Machine-learning estimates for known or invented materials.

Formula	Symmetry	Functional	Estimated band gap [eV]
tetragonal Mn4Fe10AlB4	No. 115	ML-r2SCAN	0.00
CPN3	Cmcm	ML-r²SCAN+rVV10	2.31
triclinic YSc4GaRh	No. 1	ML-r²SCAN+rVV10	0.00
orthorhombic V6ZnIn	No. 38	ML-r2SCAN	0.00